These calculated values have been blurred a little, so none is exact.

Evaluating the binding energy of the complex (positive = bound) for (Hf_Si–Na_i) (q = -1) formed from Hf_Si (q = 0) + Na_i (q = -1) for a complex of the Na interstitial and a Hf-for-Si substitution (Na_i–Hf_Si) in quartz (SiO2) (P3221, no. 154) (remark: the host may rearrange around Hf_Si–Na_i(-1); the host may rearrange around Na_i(-1)) with approximate PBE0 gives 1.3 eV.
The short answer is that the approximate DFT-HSE06 binding energy of the complex (positive = bound) for (Mg_Si–F_i) (q = +2) formed from Mg_Si (q = +1) + F_i (q = +1) for a complex of the F interstitial and a Mg-for-Si substitution (F_i–Mg_Si) in alpha-quartz SiO2 (P3221, no. 154) (remark: Mg_Si–F_i(+2) can rearrange into a lower defect; the host may rearrange around Mg_Si–F_i(+2); Mg_Si–F_i can rearrange into a lower defect; the host may rearrange around Mg_Si(+1); a lower state of Mg_Si(+1) may be missing; F_i(+1) can rearrange into a lower defect; F_i can rearrange into a lower defect) is about 0.69 eV.
If approximate PBE0 is used for a complex of a Si-site vacancy and a C-for-Si substitution (V_Si–C_Si) in α-quartz SiO2 (P3221, no. 154) (remark: C_Si–v_Si(-3) may not be converged; C_Si–v_Si can rearrange into a lower defect; v_Si(-3) may not be converged), the resulting binding energy of the complex (positive = bound) for (C_Si–V_Si) (q = -3) formed from C_Si (q = 0) + V_Si (q = -3) is 0.91 eV.
For the binding energy of the complex (positive = bound) for Fermi level at the host's own trapped hole's level of a complex of the H interstitial and a Ca-for-Y substitution (H_i–Ca_Y) in cubic Y2O3 (remark: the host may rearrange around Ca_Y(+1)), approximate DFT-HSE06 yields 0.2 eV.
The approximate DFT-HSE06 data give the binding energy of the complex (positive = bound) for Fermi level at the host's own trapped hole's level for a complex of an Y-for-Hf substitution and a Ca-for-Hf substitution (Y_Hf–Ca_Hf) in m-HfO2 (remark: the host may rearrange around Ca_Hf–Y_Hf(0); the host may rearrange around Ca_Hf(0); the host may rearrange around Y_Hf(+1)) as about 0.71 eV.
According to approximate DFT-HSE06, the binding energy of the complex (positive = bound) for (Ca_Hf–F_i) (q = -3) formed from Ca_Hf (q = -2) + F_i (q = -1) for a complex of the F interstitial and a Ca-for-Hf substitution (F_i–Ca_Hf) in m-HfO2 (remark: Ca_Hf–F_i can rearrange into a lower defect; F_i can rearrange into a lower defect) equals 0.38 eV.
This section concerns a complex of a N-for-O substitution and a C-for-O substitution (N_O–C_O) in ordered Hf0.5Zr0.5O2 (Pc, no. 7, ordered alloy) (remark: the host may rearrange around C_O(+4); a level of C_O–N_O may be missing), whose binding energy of the complex (positive = bound) for (C_O–N_O) (q = +3) formed from C_O (q = +4) + N_O (q = -1) in approximate DFT-r2SCAN is 2.3 eV.
Density functional theory with approximate DFT-HSE06 puts the binding energy of the complex (positive = bound) for EF at midgap for a complex of an In-site vacancy and a Zn-for-In substitution (V_In–Zn_In) in cubic In2O3 (remark: the host may rearrange around Zn_In–v_In(0)) at about 0.88 eV.
The approximate DFT-r2SCAN value of the binding energy of the complex (positive = bound) for (Hf_Al–Si_Al) (q = 0) formed from Hf_Al (q = -1) + Si_Al (q = +1) for a complex of a Si-for-Al substitution and a Hf-for-Al substitution (Si_Al–Hf_Al) in wurtzite AlN (P63mc, no. 186) is about 1.0 eV.
Evaluating the binding energy of the complex (positive = bound) for EF at midgap for a complex of a Mg-for-Al substitution and a Ga-for-Al substitution (Mg_Al–Ga_Al) in α-Al2O3 (R-3c, no. 167) with approximate DFT-HSE06 gives 0.5 eV.
Density functional theory with approximate DFT-HSE06 puts the binding energy of the complex (positive = bound) for EF at the VBM for a complex of the Fe interstitial and C on a lattice site (Fe_i–C_Si) in diamond cubic Si (Fd-3m, no. 227) at about -0.6 eV.
For a complex of interstitial O and a Ti-for-Hf substitution (O_i–Ti_Hf) in monoclinic HfO2, the approximate DFT-HSE06 binding energy of the complex (positive = bound) for EF at midgap is 0.40 eV.
For a vacancy of O next to a vacancy of O in rhombohedral LaAlO3 (R-3c), the binding energy of the complex (positive = bound) for (V_O–V_O) (q = +2) formed from V_O (q = +1) + V_O (q = +1) expected from approximate DFT-r2SCAN is -0.13 eV.
Approximate PBE0 puts the binding energy of the complex (positive = bound) for (Sc_Hf–W_Hf) (q = -5) formed from Sc_Hf (q = -1) + W_Hf (q = -4) for a complex of a W-for-Hf substitution and a Sc-for-Hf substitution (W_Hf–Sc_Hf) in ordered Hf0.5Zr0.5O2 (Pc, no. 7, ordered alloy) (remark: some electrons of Sc_Hf–W_Hf(-5) may be the host's own; some electrons of W_Hf(-4) may be the host's own) at -0.66 eV.
For Ge on Si's site next to P on Si's site in 4H-SiC (P63mc), the binding energy of the complex (positive = bound) for EF at midgap expected from approximate DFT-HSE06 is about 0.20 eV.
For the binding energy of the complex (positive = bound) for (Ge_La–O_i) (q = +2) formed from Ge_La (q = +1) + O_i (q = +1) of a complex of interstitial O and a Ge-for-La substitution (O_i–Ge_La) in hexagonal La2O3 (P-3m1, no. 164), approximate DFT-HSE06 yields about 0.3 eV.
For a complex of a N-for-O substitution and a Mg-for-Ti substitution (N_O–Mg_Ti) in anatase TiO2 (I41/amd, no. 141) (remark: Mg_Ti–N_O(+5) has rearranged away from the named sites; Mg_Ti–N_O(+5) may not be converged), the binding energy of the complex (positive = bound) for EF at midgap expected from approximate DFT-HSE06 is about 1.77 eV.
